Neural-network predictions for known or invented materials (not first-principles results):

| crystal | functional | remark | work of separation W$_{sep}$ [J m⁻²] |
|---|---|---|---|
| nickel diantimonide (101)/LuNiSb (110) | ML-r2SCAN+rVV10 | this method failed a lab check | 1.8 |
| P-4m2 AlInP2(100) [zincblende (110)] on P21/m HfSe3(001) | ML-r2SCAN+rVV10 | this method failed a lab check | 0.3 |
| Co$_{2}$FeSi (111)/InGaN$_{2}$ (010) [wurtzite (10-10)] | ML-r2SCAN+rVV10 | this method failed a lab check | 3.1 |
| zirconium carbide (100)/lanthanum oxychloride (001) | ML-r2SCAN+rVV10 | this method failed a lab check | 0.4 |
| R-3 Te4O9(0001) on P4/nmm SrHBr(001) | ML-r2SCAN+rVV10 | this method failed a lab check | 0.3 |
| CuAu (110)/tantalum hemicarbide (0001), coincidence cell 2 | ML-r2SCAN+rVV10 | this method failed a lab check | 4.2 |
| C2/c Nb2O5(100) on Fm-3m Na2S(111) | ML-r2SCAN+rVV10 | this method failed a lab check | 0.5 |
| Fm-3m PbF2(110) on F-43m YNiSb(110) | ML-r2SCAN+rVV10 | this method failed a lab check | 1.6 |
| trigonal germanium dioxide (10$\bar{1}$1)/KErS$_{2}$ (0001) | ML-r2SCAN+rVV10 | this method failed a lab check | 0.5 |
| Ru$_{5}$Si$_{3}$ (010)/niobium arsenide (001) | ML-r2SCAN+rVV10 | this method failed a lab check | 4.8 |
| I41/amd Sn(110) on Fm-3m KF(100) | ML-r2SCAN+rVV10 | this method failed a lab check | 0.2 |
| strontium titanate (110)/Ag$_{3}$Sn (100) | ML-r2SCAN+rVV10 | this method failed a lab check | 0.8 |
| R-3m MoB2(10-11) on Fm-3m Rh2P(110) | ML-r2SCAN+rVV10 | this method failed a lab check | 3.7 |
| tin diselenide (0001)/CaO$_{2}$H$_{2}$ (0001) | ML-r2SCAN+rVV10 | this method failed a lab check | 0.2 |
| Im-3m W(110) on Amm2 KNbO3(100) | ML-r2SCAN+rVV10 | this method failed a lab check | 0.9 |
| zinc (0001)/hexagonal carbon (0001) | ML-r2SCAN+rVV10 | this method failed a lab check | 0.4 |
| silver selenate (001)/Zr$_{3}$GeO$_{8}$ (101) | ML-r2SCAN+rVV10 | this method failed a lab check | 1.4 |
| Pnma Bi2S3(100) on Pmc21 ScAlN2(100) [wurtzite (11-20)] | ML-r2SCAN+rVV10 | this method failed a lab check | 1.0 |
| YNiSb (100)/Zr$_{3}$O (10$\bar{1}$1) | ML-r2SCAN+rVV10 | this method failed a lab check | 2.8 |
| neodymium monotelluride (100)/orthorhombic barium titanate (100) | ML-r2SCAN+rVV10 | this method failed a lab check | 1.3 |
| Ti$_{2}$GaC (0001)/cubic tantalum nitride (100) | ML-r2SCAN+rVV10 | this method failed a lab check | 3.8 |
| calcium sulfide (100)/Ca$_{2}$Ga$_{2}$O$_{5}$ (010) | ML-r2SCAN+rVV10 | this method failed a lab check | 1.0 |
| TaNi$_{3}$ (001)/sodium yttrium sulfide (10$\bar{1}$4) | ML-r2SCAN+rVV10 | this method failed a lab check | 1.5 |
| tantalum(V) nitride (001)/magnesium iodide (0001) | ML-r2SCAN+rVV10 | this method failed a lab check | 0.3 |